Machine-learning estimates, not calculations

| crystal | system | method | remark | result |
|---|---|---|---|---|
| wurtzite GaN | interstitial Ga beside Be substituting for Ga | ML-estimated HSE06 | shallow levels aren't counted | E(+2/0) − E_VBM 2.94 eV |
| rhombohedral LaAlO3 | W_La-Zn_La pair | ML-HSE06 | shallow levels aren't counted | -2/-3 level relative to the VBM 4.96 eV |